A fitted model's guesses.

When Bi2TaO5 (Immm) is calculated with ML-PBEsol, the phonon-limited resistivity at 300 K is 42 μΩ cm.
We ran ML-HSE06 on Cs3SiS4O13 (R3m) and found that its predicted band gap is 4.5 eV.
We ran an ML model of the study of a defect (r2SCAN, against HSE06's band edges) on Nb-site Zr (Zr_Nb) in Li21Hf2Nb3O22 (R3) (remark: further charges may be stable) and found that its defect's formation energy in mid-gap, under the growth that favours it is -0.6 eV.
When Na3OsO4(OH)2 (P21/m) is calculated with ML-r2SCAN, the hole mass is 23 m_e.
We ran ML-r2SCAN on Ti10Cu9IrRhAu9 (P-1) and found that its shear modulus is 52 GPa.
When Zn2CdI6 (C2/c) is calculated with ML-r2SCAN+U+rVV10, the hole mass is 1.6 m_e.
We ran an ML model of a dielectric-dependent hybrid with spin–orbit coupling on a β-Al1.25In0.5Ga0.25O3/β-Al1.5In0.25Ga0.25O3 heterostructure, pseudomorphic on β-Al1.25Ga0.75O3(010) (remark: this method failed a lab check) and found that its electron barrier from the first layer into the second is 0.7 eV.
We ran ML-HSE06 on Na2Ca3Ta2O9 (R32) and found that its static dielectric constant is 13.
We ran ML-r2SCAN on a neutral O-site vacancy (V_O) in Cr7Tc7O26 (P21/m) (O-rich conditions) and found that its formation energy is 4.1 eV.
We ran ML-r2SCAN+rVV10 on monolayer WSSe (Se side down) on TiS2 and found that its unrelaxed work of separation is 0.3 J/m².
We ran ML-r2SCAN+U, with HSE06's ε∞ on Lu2NiMnO6 (P21/c) and found that its static dielectric constant is 17.
We ran ML-r2SCAN on a stack with a mixed oxide of actinium (50%) and technetium (50%) between amorphous SiO2 and amorphous HfO2 (remark: a learned potential made the glass; this method failed a lab check; the HfO2 is largely crystalline) and found that its threshold shift is -0.49 V.
When P-3m1 Ag2BaS2(0001) on Pna21 ZnSiN2(100) is calculated with ML-r2SCAN+rVV10 with HSE06 band edges, the valence offset (film less substrate) is 0.6 eV.
When PbSnTeS (R3m) is calculated with ML-r2SCAN+rVV10, the predicted band gap is 0.4 eV.
When HgS2 (Pa-3) is calculated with ML-r2SCAN, the electronic permittivity is 9.
We ran ML-r2SCAN+rVV10 with HSE06 band edges on Bi(0001) on SrHfO3(001) (orthorhombic perovskite structure) and found that its electron barrier is 2.5 eV.
We ran ML-r2SCAN+rVV10 on the (001) surface of HfTaMo6 (Amm2) and found that its work function is 4.6 eV.
When the Ir (001)–K-terminated KMgF3 (001) (cubic perovskite type) interface is calculated with ML-r2SCAN+rVV10 (remark: this method failed a lab check), the work of separation is 0.4 J/m².
When a (11-20) slab of Ru3Nb2MoB4 (P63mc) is calculated with an ML model of the study of adsorption in HSE06 (starting from r2SCAN's structures), the adsorption energy of F by HSE06 is -1.8 eV.
We ran ML-HSE06 on Fe(BF4)F (C2/c) and found that its electronic permittivity is 1.9.
We ran ML-r2SCAN on a-SiO2 covered by Fe3Pd (remark: a learned potential made the glass; this method failed a lab check) and found that its effective work function is 4.3 eV.
We ran ML-r2SCAN+rVV10 on amorphous Ge46P25Te29 (remark: a learned potential made the glass) and found that its Young's modulus is 40 GPa.
When Pm-3m LaAlO3(100) on R-3m RbHoSe2(10-14) is calculated with ML-r2SCAN+rVV10 (remark: this method failed a lab check), the work of separation is 1.2 J/m².
When a (0001) slab of KHf3Mo10S26 (P-6) is calculated with ML-r2SCAN, the adsorption energy of NH3 by r2SCAN is -0.9 eV.